Estimates, from a fitted model

For each compound: ML-estimated heat of formation [eV/atom]; ML-estimated volume per atom [Å³]; ML-estimated characteristic Debye temperature [kelvin]; ML-estimated thermal conductivity κ [W/m·K]
Br₀.₂₂F₀.₇₈Li | -2.86 11.44 492 2.98
CdAg₂I₄ (cadmium silver iodide) | -0.52 36.6 91.0 0.328
Ce₂N₃O | -2.05 13.24 438 8.1
Pt₃ZnC (platinum zinc carbide) | -0.17 13.43 213 13.0
Sr₂CoMoSe₆ (strontium cobalt molybdenum selenide) | -1.09 23.7 204 0.80
Ce₃La₀.₀₈In₀.₉₂O₀.₈₇ (cerium lanthanum indium oxide) | -1.39 25.8 212 5.5
CaH₂S₂O₆ | -1.73 12.68 336 2.08
SeCl₂ | -0.34 28.8 137 1.40
Cr3B2 | -0.38 9.33 824 33.0
HfF2 | -3.06 12.95 313 6.8
V7W | -0.03 14.02 364 30.8
CsNd₃Br₂O₇ | -2.68 18.92 274 1.25
Co₂₃C₆ (cobalt carbide) | 0.08 9.76 410 15.7
OI₄ | -0.15 36.5 106 0.76
Ni₃Mg₁₅NdBrO₁₉ | -2.78 10.38 702 5.7
Na₃MoN₃ (sodium molybdenum nitride) | -0.47 15.25 389 4.07
NaBi5O8 | -1.30 16.56 227 1.09
Ca₂P₂Se₇ | -0.91 25.8 211 1.25
Sb3Se | -0.12 28.6 196 1.06
SbN | 0.20 16.86 305 12.1
HfBr₄ (hafnium bromide) | -1.58 32.7 118 0.90
Rb6ScTl4Cl21 | -1.62 29.7 136 0.63
Mn2Ir | -0.26 13.51 371 23.4
AlGa4H3N6 | -0.62 11.09 512 6.6
InFeS3 | -0.64 20.7 254 2.29
Sn₁₂Os intermetallic | -0.07 25.7 205 13.1
Br₄Ga₃I₉Tc | -0.62 37.7 117 0.71
Zr0.92Hf0.08Re2 (P63/mmc) | -0.35 17.23 284 13.7
LiGaF4 | -3.07 10.82 452 4.91
RuSI | -0.40 23.4 213 4.57
Nb₄Sb₃ (niobium antimonide) | -0.35 20.8 278 6.4
Cl₁.₀₅V₁.₉₅O₆ | -1.68 15.19 307 2.76